Machine-learning estimates, not calculations

surrogate r2SCAN+rVV10 gives Cu (111) in contact with VN (001) (rock salt type) (remark: this method has passed no lab check, and failed one on pairs that react) a work of separation of 1.83 J/m^2.
surrogate r2SCAN+rVV10 predicts that PdGe (101) on top of NbRu (110) has a work of separation of 3.77 J/m^2.
surrogate r2SCAN+rVV10 gives Cu (111) on top of MoGe₂ (101) a work of separation of 2.95 J/m^2.
surrogate r2SCAN+rVV10 gives Ta₂C (0001) on top of TiSe₂ (0001) a work of separation of 2.33 J/m^2.
surrogate r2SCAN+rVV10 gives Mg (101̄1) on top of Ti₃AlN (110) a work of separation of 2.43 J/m^2.
surrogate r2SCAN+rVV10 gives MoP (0001) on top of ZnAl₂Te₄ (100) (remark: this method failed a lab check: work of separation) a work of separation of 2.06 J/m^2.
surrogate r2SCAN+rVV10 predicts that Nb₃Si₂ (110) on top of Pd (111) has a work of separation of 5.03 J/m^2.
surrogate r2SCAN+rVV10 predicts that Pt (111) on top of TbZn (100) has a work of separation of 5.07 J/m^2.
surrogate r2SCAN+rVV10 gives I4/mcm Ir3Si(001) on Ibam Ti6Ge5(010) a work of separation of 4.73 J/m^2.
surrogate r2SCAN+rVV10 predicts that Fm-3m YP(100) on P41212 TeO2(100) (remark: this method failed a lab check: work of separation) has a work of separation of 0.9 J/m^2.
surrogate r2SCAN+rVV10 gives Y₂BiO₂ (101) on top of BaAg₅ (101̄0) a work of separation of 1.22 J/m^2.
surrogate r2SCAN+rVV10 predicts that Fe₄N (111) on top of Nb₆C₅ (021) has a work of separation of 3.88 J/m^2.
surrogate r2SCAN+rVV10 gives LiGa (111) on top of TaNi₂ (001) a work of separation of 2.71 J/m^2.
surrogate r2SCAN+rVV10 predicts that Ni (111) on top of Pd₇Se₄ (010) has a work of separation of 2.73 J/m^2.
surrogate r2SCAN+rVV10 gives MoP (101̄0) on top of MgSiN₂ (010) (remark: this method failed a lab check: work of separation) a work of separation of 1.14 J/m^2.
surrogate r2SCAN+rVV10 gives Fd-3m LaNi2(111) on R-3m Ca2PI(0001) (remark: this method failed a lab check: work of separation) a work of separation of 0.55 J/m^2.